Surrogate-model predictions

Task: estimate the ML-estimated HSE06 result for Zn substituting for Si paired with one In atom in place of a host Si atom at nearest-neighbour distance in β-Si3N4.
Answer: binding energy for E_F pinned at the valence band's top 0.55 eV

Q: What does ML-estimated HSE06 give for a single Sc atom replacing Si as a nearest neighbour of Cu substituting for Si in zircon, ZrSiO4?
A: The energy gain upon Cu_Si(-1) + Sc_Si(-1) → Cu_Si–Sc_Si(-2) is 0.05 eV.